# Output of a DFT surrogate for real and hypothetical materials

Formula, Space group, Case, Functional, Migration energy [eV]
ordered SrZr0.125Ti0.875O3, No. 107, "Sr vacancy hopping, ion charge: 2, path: the easiest", ML-HSE06 on a learned potential's paths, 3.75
Al1 Tc3 W2, No. 123, "Tc diffusing interstitially, path: the easiest", ML-r2SCAN on a learned potential's paths, 0.41
InAlSb2, P-4m2, "Al migration by the vacancy mechanism, charge: 3, path: the easiest", ML-r2SCAN+rVV10 on a learned potential's paths, 1.80
Bi1 Se3 Tm1, No. 10, "Bi vacancy hopping, ion charge: 3, path: the easiest", ML-r2SCAN+rVV10 on a learned potential's paths, 1.46
MgMoO4 (magnesium molybdate), No. 13, "Mg vacancy hopping, ion charge: 2, path: the easiest", ML-HSE06 on a learned potential's paths, 1.52
NaLi2PaS4, P2/m, "S migration by the vacancy mechanism, charge: -2, path: the easiest", ML-r2SCAN+rVV10 on a learned potential's paths, 0.94
O12 Tl6 W1, No. 148, "Tl vacancy hopping, ion charge: 3, path: the easiest", ML-r2SCAN on a learned potential's paths, 1.41
Al1 In1 O5 Sr2, No. 194, "Sr vacancy hopping, ion charge: 2, path: the easiest", ML-r2SCAN on a learned potential's paths, 1.46
ordered Cu2Se2.5S0.5, No. 59, "Se diffusing interstitially, path: the easiest", ML-r2SCAN on a learned potential's paths, 0.38
InAl3Sb4, P-43m, "In migration by the interstitial mechanism, charge: 3, path: the easiest", ML-r2SCAN+rVV10 on a learned potential's paths, 0.73
Ruddlesden-Popper dicalcium manganate, No. 142, "Ca diffusing interstitially, ion charge: 2, path: the easiest", ML-r2SCAN+U on a learned potential's paths, 0.42
YFeP2, P21/m, "P migration by the interstitial mechanism, path: the easiest", ML-r2SCAN on a learned potential's paths, 0.77
Ca6 Mg3 Pd1 Se10, No. 131, "Se vacancy hopping, ion charge: -2, path: the easiest", ML-HSE06 on a learned potential's paths, 1.15
Ti3Ni, Fm-3m, "Ti migration by the interstitial mechanism, path: the easiest", ML-r2SCAN on a learned potential's paths, 0.20
Ca5 O13 V3, No. 2, "Ca vacancy hopping, ion charge: 2, path: the easiest", ML-HSE06 on a learned potential's paths, 1.03
Zn2Ni2O5, C2/m, "Zn migration by the interstitial mechanism, charge: 2, path: the easiest", ML-r2SCAN+U on a learned potential's paths, 0.38